| formula | symmetry | theory | birefringence Δn |
|---|---|---|---|
| BaO$_{5}$PdPt | #15 | ML-HSE06 | 0.810 |
| LiCa2Br5 | C2/c | ML-HSE06 | 0.023 |
| magnesium tantalate (MgTa$_{2}$O$_{6}$) | #44 | ML-r2SCAN | 0.109 |
| Ba$_{2}$C$_{3}$Na$_{2}$O$_{9}$ | #199 | ML-HSE06 | 0.010 |
| GeTiO4 | Pmc21 | ML-HSE06, on the structure from r²SCAN+U, of the electrons alone, at long wavelengths | 0.238 |
| NaPb2BrO6 | P2_1/c | ML-HSE06 | 0.056 |
| AgLa$_{3}$S$_{7}$Si | #173 | ML-HSE06 | 0.030 |
| InLiO$_{4}$Sn | #74 | ML-HSE06, of the electrons alone, at long wavelengths | 0.066 |
| CaH$_{16}$C$_{14}$O$_{9}$ | #82 | ML-r²SCAN+U and HSE06 | 0.051 |
| Ca$_{4}$N$_{4}$Ti | #2 | ML-r2SCAN | 0.071 |
| CeHf$_{3}$O$_{8}$ | #1 | ML-HSE06 | 0.062 |
| PZT 50/50 (Pb$_{2}$ZrTiO$_{6}$) | #107 | ML-HSE06 | 0.048 |
| CaCd$_{2}$O$_{3}$ | #9 | ML-HSE06 | 0.017 |
| Hg2Ta2O7 | Fd-3m | ML-PBE0, of the electrons alone, at long wavelengths | 0.000 |
| AgInO$_{4}$Sr$_{2}$ | #123 | ML-r2SCAN | 0.077 |
| BeGa$_{2}$In$_{2}$O$_{8}$Zn | #166 | ML-r²SCANh, of the electrons alone, at long wavelengths | 0.027 |
| Ca$_{3}$Cs$_{3}$GaP$_{4}$ | #186 | ML-HSE06 | 0.058 |
| Ag$_{2}$BaGeS$_{4}$ | #121 | ML-HSE06, of the electrons alone, at long wavelengths | 0.169 |
| CaO$_{5}$Tm$_{2}$Zn | #36 | ML-HSE06 | 0.046 |
| K$_{8}$MgSe$_{9}$Sn$_{2}$ | #121 | ML-r²SCAN, of the electrons alone, at long wavelengths | 0.046 |
| AsO$_{3}$Zn | #146 | ML-HSE06 | 0.053 |
| Ba$_{2}$O$_{6}$Rb$_{2}$U | #12 | ML-r2SCAN | 0.170 |
| Ge$_{2}$N$_{8}$Si$_{5}$ | #9 | ML-r2SCAN | 0.080 |
| H$_{2}$Se$_{3}$Si$_{2}$ | #169 | ML-HSE06 | 0.164 |
| Bi$_{2}$O$_{7}$TiZr | #160 | ML-r2SCAN | 0.106 |
| GeTc2O6 | P-1 | ML-HSE06 | 0.328 |
| B$_{2}$GeS$_{4}$ | #66 | ML-HSE06 | 0.258 |
| Br$_{12}$Ca$_{3}$Pb | #2 | ML-HSE06 | 0.369 |
| Ag$_{9}$Ga$_{3}$O$_{18}$P$_{3}$Y | #4 | ML-HSE06 | 0.026 |
| F$_{4}$NO$_{3}$TlW | #2 | ML-HSE06, of the electrons alone, at long wavelengths | 0.098 |
| mercury ferrite (HgFe$_{2}$O$_{4}$) | #227 | ML-r²SCAN+U and HSE06 | 0.001 |
| C$_{8}$H$_{13}$N$_{3}$O$_{5}$ | #4 | ML-HSE06 | 0.132 |